Compound  Space group  Method  Mean electron mass [m_e]
ThB12P6H15  Cm  ML-DFT-r2SCAN  2.05
cesium silver barium chloride (CsAgBaCl₄)  P2₁/m, no. 11  ML-r2SCAN+rVV10  0.50
Cu2P2O7  P63cm  ML-DFT-r2SCAN  13.9
hafnium europium bromide (HfEuBr₆)  P3̄1c, no. 163  ML-r2SCAN+rVV10  2.31
MgHgO2  Pmmn  ML-r2SCAN, without spin-orbit coupling, over all directions  0.47
Bi₆Te₃Se₂S₄  P3̄1m, no. 162  ML-r2SCAN+rVV10  0.196
Ba₂Mg(BO₃)₂  C2/m, no. 12  ML-DFT-r2SCAN  1.02
CdIn4As8SeS4  R3m  ML-r2SCAN+rVV10  0.200
sodium calcium plutonium oxide (Na₂Ca₃PuO₆)  C2/m, no. 12  ML-r2SCAN+U  18.7
lanthanum tin bromide (La₂SnBr₂)  P3̄m1, no. 164  ML-r2SCAN+rVV10  0.37
K₂PdICl₃  Amm2, no. 38  ML-r2SCAN+rVV10  0.77
Na2MgSiO4  Pc  ML-DFT-r2SCAN  0.47
Be₂Ge₁₅H₁₇N₅O₃  R3̄m, no. 166  ML-r2SCAN+rVV10  0.53
rubidium potassium neptunium oxide (Rb₂KNp₂O₇)  P1̄, no. 2  ML-r2SCAN+U  3.7
strontium calcium silicide (SrCa₄Si₃)  P1, no. 1  ML-DFT-r2SCAN  0.70
Cs2BaTa2O7  I4/mmm  ML-DFT-r2SCAN  0.51